Estimates for ideal, clean interfaces

1. P6222 NbGe2(10-10) on P63/mmc Co(10-10): surrogate r2SCAN+rVV10 work of separation 3.3 J/m²
2. F-43m aluminum antimonide (111)A on P-3m1 MgBe2N2(0001): surrogate r2SCAN+rVV10 work of separation 0.6 J/m²